Calculated results with some random noise added

approximate HSE run on HfZrO4 (Pc), defect pair of an interstitial hydrogen atom and a gallium-on-hafnium substitution (H(i)–Ga(Hf)), atomically ordered alloy finished: transition level above valence band (0/-2) = 3.85 eV
approximate r²SCAN run on rutile SnO2 (P42/mnm), palladium interstitial migration, q=+2 finished: migration barrier (along [0 0 1]) = 0.65 eV
approximate HSE run on HfO2 (Pca21), vacancy of Hf next to a vacancy of O (remark: the host may rearrange around v_Hf–v_O(+2); a lower state of v_Hf–v_O(+2) may be missing; v_Hf(0) can rearrange into a lower defect; the host may rearrange around v_Hf(0); v_Hf can rearrange into a lower defect) finished: binding energy (positive if they attract) (v_Hf(0) + v_O(+2) → v_Hf–v_O(+2)) = 1.5 eV
approximate HSE run on cubic In2O3, defect pair of a carbon-on-oxygen substitution and a carbon-on-oxygen substitution (CO–CO) (remark: C_O–C_O(+6) may not be converged; a level of C_O–C_O may be missing) finished: transition level above valence band (+6/+4) = 0.44 eV
approximate HSE run on AlN, antimony interstitial migration, q=-1 (remark: r2SCAN's barrier changed by +0.52 eV from the smaller supercell to the larger, so it may not be converged in the cell's size) finished: migration barrier (within the (0 0 1) plane) = 2.45 eV
approximate r²SCAN run on 3C-SiC (F-43m), Va(Si)-mediated Bi(Si) diffusion, q=-1, unpaired electrons: 2 (remark: The final single points moved r2SCAN's barrier by +0.19 eV, so it depends on the k-points, or on which electronic state a run finds; At the lowest form or the saddle a carrier is only weakly bound, and spreads over much of the supercell; In HSE06 the form with 0 unpaired electrons is 0.09 eV lower, and its own barrier is 4.93 eV) finished: migration barrier (in all three dimensions) = 4.53 eV
approximate HSE run on HfSiO4 (I41/amd), defect pair of a vacant hafnium site and a phosphorus-on-silicon substitution (VHf–PSi) (remark: the host may rearrange around P_Si–v_Hf(+1); P_Si–v_Hf can rearrange into a lower defect) finished: binding energy (positive if they attract) (P_Si(+1) + v_Hf(0) → P_Si–v_Hf(+1)) = 0.68 eV
approximate HSE run on wurtzite GaN (P63mc), Be on Ga's site next to Mn on Ga's site finished: binding energy (positive if they attract) (Fermi level at the valence band's top) = 0.55 eV
approximate HSE run on theta-Al2O3, defect pair of an interstitial hydrogen atom and a fluorine-on-oxygen substitution (H(i)–F(O)) finished: transition level above valence band (+2/0) = 4.32 eV
approximate HSE run on hexagonal La2O3 (P-3m1), defect pair of a hafnium-on-lanthanum substitution and a germanium-on-lanthanum substitution (HfLa–GeLa) (remark: the host may rearrange around Ge_La–Hf_La(0)) finished: binding energy (positive if they attract) (Ge_La(-1) + Hf_La(+1) → Ge_La–Hf_La(0)) = 0.44 eV
approximate HSE run on C (Fd-3m), Al on C's site next to Si on C's site finished: binding energy (positive if they attract) (Al_C(0) + Si_C(0) → Al_C–Si_C(0)) = -1.67 eV
approximate HSE run on rhombohedral LaAlO3, defect pair of a vacant oxygen site and a vacant lanthanum site (VO–VLa) finished: transition level above valence band (+1/0) = 0.62 eV
approximate HSE run on Si, substitutional indium dopant (InSi) finished: transition level above valence band (0/-1) = -0.04 eV
approximate HSE run on cubic Y2O3 (Ia-3), defect pair of a germanium-on-yttrium substitution and a germanium-on-yttrium substitution (GeY–GeY) finished: binding energy (positive if they attract) (Ge_Y(-1) + Ge_Y(+1) → Ge_Y–Ge_Y(0)) = 0.98 eV
approximate HSE run on h-BN (P63/mmc), Mg on B's site next to Mg on B's site (remark: Mg_B–Mg_B can rearrange into a lower defect) finished: binding energy (positive if they attract) (Mg_B(-1) + Mg_B(-1) → Mg_B–Mg_B(-2)) = 0.36 eV
approximate r²SCAN run on Ag (Fm-3m), W migration by the vacancy mechanism, fcc, on Ag's site, paired with a vacancy of Ag (remark: The lowest form has the vacancy as far from the guest as the definition allows, so they may repel, and be kept together only by the definition) finished: migration barrier (in all three dimensions) = 0.37 eV